Rough figures, taken from calculations and perturbed at random

monoclinic ZrO2 (space group P21/c), N on O's site next to Ta on Zr's site by approximate HSE06 (remark: N_O–Ta_Zr(+6) may not be converged) → binding energy (positive if they attract) (N_O(+5) + Ta_Zr(+1) → N_O–Ta_Zr(+6)) -1.06 eV